Estimated by a model fitted to DFT

With ML-predicted r2SCAN+rVV10, we obtain for Fm-3m NdTe(100) on Fm-3m PbTe(100) (remark: this method failed a lab check: work of separation) a work of separation W_sep of 0.89 J/m2.

Calculations on P-3m1 Ba5Nb4O15(0001) on Fm-3m Rb2Se(111) with ML-predicted r2SCAN+rVV10 yield a work of separation W_sep of 0.9 J/m2.

Calculations on a silver cobalt oxide (10-10)/cobalt(II) oxide (100) junction with ML-predicted r2SCAN+rVV10 yield a work of separation W_sep of 1.22 J/m2.

With ML-predicted r2SCAN+rVV10, we obtain for a Ti2GaN(0001)/ceria(111) junction (remark: this method failed a lab check: work of separation) a work of separation W_sep of 3.76 J/m2.

With ML-predicted r2SCAN+rVV10, we obtain for Fm-3m NdS(100) on I4/m Nb5Se4(110) a work of separation W_sep of 1.02 J/m2.

With ML-predicted r2SCAN+rVV10, we obtain for a molybdenum monoboride (001)/Nb4N5(001) junction a work of separation W_sep of 3.65 J/m2.

Calculations on a Nb4O5(101)/VNi3(112) junction with ML-predicted r2SCAN+rVV10 yield a work of separation W_sep of 2.66 J/m2.

Calculations on a GST(0001)/XeF3(10-1) junction with ML-predicted r2SCAN+rVV10 yield a work of separation W_sep of 1.05 J/m2.

With ML-predicted r2SCAN+rVV10, we obtain for a LaZn(110)/SrMg(100) junction a work of separation W_sep of 1.49 J/m2.

With ML-predicted r2SCAN+rVV10, we obtain for Sc(0001) on Ca-ended CaSnO3(010) (orthorhombic perovskite structure) (remark: this method failed a lab check: a work of adhesion's change between two substrates) a work of separation W_sep of 1.9 J/m2.

Calculations on a PtSn2(111)/HfW2(100) junction with ML-predicted r2SCAN+rVV10 yield a work of separation W_sep of 3.17 J/m2.

With ML-predicted r2SCAN+rVV10, we obtain for a nickel monosilicide (001)/Mo2GaC(10-12) junction a work of separation W_sep of 2.99 J/m2.

With ML-predicted r2SCAN+rVV10, we obtain for Tl(0001) on CaSnO3(001) (orthorhombic perovskite structure) (remark: this method failed a lab check: a work of adhesion's change between two substrates) a work of separation W_sep of 0.77 J/m2.

Calculations on a NaInS2(10-14)/scandium(III) selenide (001) junction with ML-predicted r2SCAN+rVV10 yield a work of separation W_sep of 0.55 J/m2.

With ML-predicted r2SCAN+rVV10, we obtain for P63/mmc Sr(10-10) on P42/nmc HfO2(101) (remark: this method failed a lab check: work of separation) a work of separation W_sep of 1.02 J/m2.

Calculations on a Ta5B6(010)/PaAs2(001) junction with ML-predicted r2SCAN+rVV10 yield a work of separation W_sep of 2.41 J/m2.

With ML-predicted r2SCAN+rVV10, we obtain for a TaNi2(110)/Hf3Si2(111) junction a work of separation W_sep of 4.03 J/m2.

With ML-predicted r2SCAN+rVV10, we obtain for an YGe(111)/titanium disilicide (001) [Cmcm] junction a work of separation W_sep of 2 J/m2.

Calculations on a chrome carbide (100)/manganese arsenide (10-10) junction with ML-predicted r2SCAN+rVV10 yield a work of separation W_sep of 2.8 J/m2.

Calculations on La(111) on ZnWO4(010) (wolframite structure) with ML-predicted r2SCAN+rVV10 (remark: this method failed a lab check: a work of adhesion's change between two substrates) yield a work of separation W_sep of 1.84 J/m2.

Calculations on Fm-3m NiSi2(110) on P63/mmc Dy(10-10) with ML-predicted r2SCAN+rVV10 yield a work of separation W_sep of 3.46 J/m2.

With ML-predicted r2SCAN+rVV10, we obtain for a divanadium carbide (010)/Nb4O5(100) junction a work of separation W_sep of 4.55 J/m2.

With ML-predicted r2SCAN+rVV10, we obtain for CuPd(110) on a magnesium tungstate (−111) substrate (remark: this method failed a lab check: a work of adhesion's change between two substrates) a work of separation W_sep of 0.92 J/m2.

Calculations on an Ag2BaS2(0001)/mercuric fluoride (111) junction with ML-predicted r2SCAN+rVV10 yield a work of separation W_sep of 0.59 J/m2.

Calculations on I41md NbP(001) on R-3c RhF3(10-14) with ML-predicted r2SCAN+rVV10 (remark: this method failed a lab check: work of separation) yield a work of separation W_sep of 4.1 J/m2.

Calculations on Pmmn RuB2(100) on R-3m RbLuSe2(10-11) with ML-predicted r2SCAN+rVV10 (remark: this method failed a lab check: work of separation) yield a work of separation W_sep of 0.72 J/m2.

With ML-predicted r2SCAN+rVV10, we obtain for an AlB2-type yttrium disilicide (10-10)/silver metagermanate (010) junction (remark: this method failed a lab check: work of separation) a work of separation W_sep of 2.02 J/m2.

With ML-predicted r2SCAN+rVV10, we obtain for a LuPd(110)/TaMoN(001) junction a work of separation W_sep of 1.91 J/m2.

Calculations on an iron carbide (110)/YCu5(11-21) junction with ML-predicted r2SCAN+rVV10 yield a work of separation W_sep of 3.24 J/m2.

Calculations on P4/mmm TiAl(101) on R-3 ZnGeO3(0001) with ML-predicted r2SCAN+rVV10 (remark: this method failed a lab check: work of separation) yield a work of separation W_sep of 1.71 J/m2.

With ML-predicted r2SCAN+rVV10, we obtain for I4/mcm W2B(001) on Amm2 BaTiO3(010) (remark: this method failed a lab check: work of separation) a work of separation W_sep of 2.04 J/m2.

With ML-predicted r2SCAN+rVV10, we obtain for a zirconium tritelluride (001)/magnesium orthogermanate (110) junction (remark: this method failed a lab check: work of separation) a work of separation W_sep of 0.41 J/m2.